Estimates for ideal, clean interfaces

* film of TiTe$_2$(0001) [P$\bar{3}$m1] on TlAgTe(001) [Pnma]: ML-estimated r2SCAN+rVV10 (remark: this method failed a lab check: work of separation) ideal work of separation 0.3 J/m²
* film of CuAl(001) [C2/m] on PbTiO$_3$(100) [P4mm]: ML-estimated r2SCAN+rVV10 (remark: this method failed a lab check: work of separation) ideal work of separation 2.2 J/m²
* film of Sb$_2$Te(0001) [P$\bar{3}$m1] on K$_3$As(10$\bar{1}$0) [P6$_3$/mmc]: ML-estimated r2SCAN+rVV10 (remark: this method failed a lab check: work of separation) ideal work of separation 0.4 J/m²
* R-3m HgIn(01-12) on I4/mcm Ta2Si(211): ML-estimated r2SCAN+rVV10 ideal work of separation 2.1 J/m²
* film of Li$_3$N(10$\bar{1}$0) [P6/mmm] on Sm$_2$O$_2$S(01$\bar{1}$1) [P$\bar{3}$m1]: ML-estimated r2SCAN+rVV10 ideal work of separation 0.9 J/m²
* film of WC(10$\bar{1}$0) [P$\bar{6}$m2] on InP(110) [F$\bar{4}$3m]: ML-estimated r2SCAN+rVV10 (remark: this method failed a lab check: work of separation) ideal work of separation 1.6 J/m²
* film of LuMg(111) [Pm$\bar{3}$m] on InSb(110) [F$\bar{4}$3m]: ML-estimated r2SCAN+rVV10 (remark: this method failed a lab check: work of separation) ideal work of separation 2.3 J/m²
* film of BP(110) [F$\bar{4}$3m] on CaSnO$_3$(10$\bar{1}$4) [R$\bar{3}$]: ML-estimated r2SCAN+rVV10 ideal work of separation 2 J/m²